Surrogate-model predictions

1. gallium monoarsenide (GaAs), As-vacancy-assisted migration of As-site I, charge state -1: estimated hybrid DFT (HSE06) migration barrier 3.1 eV
2. indium monophosphide (InP), P-vacancy-assisted migration of P-site S, charge state -2: estimated DFT (r2SCAN) migration barrier 2.44 eV
3. SiC (F-43m), Re migration by the vacancy mechanism, 3C, on C's site, paired with a vacancy of C, charge -2: ML-predicted DFT (r2SCAN) migration barrier 4.04 eV
4. tetragonal tin(II) oxide, diffusion of interstitial vanadium, charge state +2: ML-estimated DFT (r2SCAN) migration barrier 0.9 eV
5. CdTe (F-43m), O migration by the vacancy mechanism, zinc-blende, on Te's site, paired with a vacancy of Te, charge +2: surrogate DFT (r2SCAN) migration barrier 1.38 eV
6. gallium(III) antimonide (GaSb), Ga-vacancy-assisted migration of Ga-site B, charge state 0: ML-estimated DFT (r2SCAN) migration barrier 2.18 eV
7. tetragonal zirconium(IV) oxide, diffusion of interstitial N, charge state -1: ML-predicted hybrid DFT (HSE06) migration barrier 1.37 eV
8. Ru (P63/mmc), C migration by the vacancy mechanism, hcp, on Ru's site, paired with a vacancy of Ru: ML-DFT (r2SCAN) migration barrier 1.59 eV
9. orthorhombic yttrium(III) fluoride, diffusion of interstitial Hf, charge state +2: estimated DFT (r2SCAN) migration barrier 1.78 eV
10. bixbyite scandium sesquioxide, diffusion of interstitial Mo, charge state +6: ML-estimated DFT (r2SCAN) migration barrier 2.4 eV
11. monoclinic hafnium(IV) oxide, O-vacancy-assisted migration of O-site As, charge state +1: ML-DFT (r2SCAN) migration barrier 2.87 eV
12. gallium monophosphide (GaP), diffusion of interstitial Au, charge state +1: surrogate hybrid DFT (HSE06) migration barrier 0.52 eV
13. ZrSiO4 (I41/amd), S migration by the vacancy mechanism, zircon-type, on O's site, paired with a vacancy of O, charge -2: ML-estimated DFT (r2SCAN) migration barrier 4.23 eV
14. aluminium arsenide (AlAs), diffusion of interstitial Ga, charge state +3: ML-predicted hybrid DFT (HSE06) migration barrier 1.22 eV
15. zinc monoselenide (ZnSe), diffusion of interstitial Sn, charge state +4: ML-predicted DFT (r2SCAN) migration barrier 1.53 eV
16. SnO2 (P42/mnm), Ga migration by the vacancy mechanism, rutile, on O's site, paired with a vacancy of O, charge +1: ML-estimated DFT (r2SCAN) migration barrier 2.66 eV
17. θ-aluminum(III) oxide, diffusion of interstitial P, charge state +1: ML-hybrid DFT (HSE06) migration barrier 0.7 eV
18. gold (Au), Au-vacancy-assisted migration of Au-site Pt: ML-estimated DFT (r2SCAN) migration barrier 0.66 eV
19. zircon-type hafnium(IV) silicate, diffusion of interstitial As, charge state +1: estimated DFT (r2SCAN) migration barrier 0.73 eV
20. ordered ferroelectric hafnium zirconate, diffusion of interstitial Ta, charge state +5: ML-predicted hybrid DFT (HSE06) migration barrier 2.41 eV